# Learned estimates of DFT results for materials that may not exist

Calculations on the Hf-Al compound Hf<sub>8</sub>Al (I4/mmm) with ML-DFT (r2SCAN) yield a room-temperature resistivity of 80 μΩ-cm.

Calculations on the magnesium zinc silicide Mg<sub>2</sub>ZnSi<sub>2</sub> (P-1) with ML-DFT (r2SCAN) yield a room-temperature resistivity of 34.3 μΩ-cm.

Calculations on Au<sub>2</sub>Cr<sub>2</sub>GaNi<sub>2</sub>V<sub>5</sub> (P-43m) with ML-DFT (r2SCAN) yield a room-temperature resistivity of 98 μΩ-cm.

With ML-DFT (PBEsol), we obtain for Al<sub>2</sub>Ge<sub>3</sub>Mn<sub>5</sub>Ru<sub>6</sub>Zn<sub>2</sub> (P4/mmm) a room-temperature resistivity of 49 μΩ-cm.

With ML-PBEsol with spin–orbit coupling, we obtain for the strontium iridium silicide SrIr<sub>2</sub>Si<sub>2</sub> (Fdd2) a room-temperature resistivity of 58 μΩ-cm.

With ML-DFT (PBEsol), we obtain for the Mn-Au-Al compound MnAu<sub>2</sub>Al<sub>3</sub> (P4/mmm) a room-temperature resistivity of 15.5 μΩ-cm.

With ML-DFT (r2SCAN), we obtain for the La-Tl compound LaTl<sub>3</sub> (Cmcm) a room-temperature resistivity of 35.1 μΩ-cm.

With ML-DFT (r2SCAN), we obtain for BaRuAs (P4/nmm) a room-temperature resistivity of 56 μΩ-cm.

With ML-PBEsol with spin–orbit coupling, we obtain for WMo2B3 (Cmcm) a room-temperature resistivity of 18.0 μΩ-cm.

With ML-DFT (r2SCAN), we obtain for CO<sub>2</sub>Sc<sub>3</sub> (C2/c) a room-temperature resistivity of 12.9 μΩ-cm.

With ML-DFT (r2SCAN), we obtain for the palladium boride Pd<sub>3</sub>B (Pnma) a room-temperature resistivity of 13.9 μΩ-cm.

Calculations on the lithium magnesium gallium germanide Li<sub>4</sub>Mg<sub>2</sub>GaGe (P-4m2) with ML-DFT (r2SCAN) yield a room-temperature resistivity of 13.2 μΩ-cm.

With ML-DFT (r2SCAN), we obtain for Ge<sub>2</sub>S<sub>8</sub>Sc<sub>8</sub>Th (Cmcm) a room-temperature resistivity of 39.4 μΩ-cm.

With ML-DFT (r2SCAN), we obtain for AlHo<sub>16</sub>Ir<sub>14</sub>Re<sub>2</sub>Zn<sub>7</sub> (P4/mbm) a room-temperature resistivity of 60 μΩ-cm.

Calculations on the Ti-Ga-Ir-Pt compound Ti<sub>9</sub>GaIr<sub>6</sub>Pt (Cm) with ML-DFT (r2SCAN) yield a room-temperature resistivity of 73 μΩ-cm.

Calculations on the Ta-Fe-Sn compound TaFe<sub>4</sub>Sn<sub>8</sub> (I4/mmm) with ML-DFT (PBEsol) yield a room-temperature resistivity of 87 μΩ-cm.

Calculations on Co<sub>2</sub>Cu<sub>6</sub>HfY<sub>2</sub>Zr (I4/mmm) with ML-DFT (r2SCAN) yield a room-temperature resistivity of 31.5 μΩ-cm.

With ML-DFT (r2SCAN), we obtain for ScZr6N4 (Cmcm) a room-temperature resistivity of 58 μΩ-cm.

Calculations on the Mg-Rh-Bi compound MgRhBi (Cmcm) with ML-PBEsol with spin–orbit coupling yield a room-temperature resistivity of 38.0 μΩ-cm.

With ML-DFT (r2SCAN), we obtain for Ba3La4O12 (Im-3m) a room-temperature resistivity of 87 μΩ-cm.

Calculations on Fe3In (Pm-3m) with ML-DFT (r2SCAN) yield a room-temperature resistivity of 17.7 μΩ-cm.

Calculations on Sr6Y2Ge8BiSb3 (Cmc21) with ML-DFT (r2SCAN) yield a room-temperature resistivity of 94 μΩ-cm.

Calculations on AsCuGeSe (R3m) with ML-DFT (PBEsol) yield a room-temperature resistivity of 56 μΩ-cm.

Calculations on Sn9Mo4PPd9Au6 (P4mm) with ML-DFT (r2SCAN) yield a room-temperature resistivity of 39.1 μΩ-cm.

With ML-DFT (r2SCAN), we obtain for the Ba-Ag-Zn compound BaAg<sub>2</sub>Zn<sub>2</sub> (I4/mmm) a room-temperature resistivity of 28.1 μΩ-cm.

With ML-DFT (r2SCAN), we obtain for the Rh-Zr-In compound Rh<sub>2</sub>ZrIn (I4/mmm) a room-temperature resistivity of 12.7 μΩ-cm.

Calculations on AlAu<sub>7</sub>PdSi<sub>8</sub>Ti<sub>7</sub> (I4/mmm) with ML-DFT (r2SCAN) yield a room-temperature resistivity of 48 μΩ-cm.

Calculations on BGe<sub>6</sub>V<sub>10</sub> (P-31m) with ML-DFT (r2SCAN) yield a room-temperature resistivity of 67 μΩ-cm.

Calculations on La8Sn3GeIr9Pt3 (P4/mmm) with ML-PBEsol with spin–orbit coupling yield a room-temperature resistivity of 66 μΩ-cm.

Calculations on the palladium selenide Pd<sub>3</sub>Se<sub>4</sub> (Fd-3m) with ML-PBEsol with spin–orbit coupling yield a room-temperature resistivity of 58 μΩ-cm.

Calculations on the Zr-Zn compound Zr<sub>2</sub>Zn<sub>3</sub> (Fdd2) with ML-DFT (r2SCAN) yield a room-temperature resistivity of 81 μΩ-cm.

With ML-DFT (r2SCAN), we obtain for the Y-Cu compound YCu<sub>5</sub> (P6/mmm) a room-temperature resistivity of 10.0 μΩ-cm.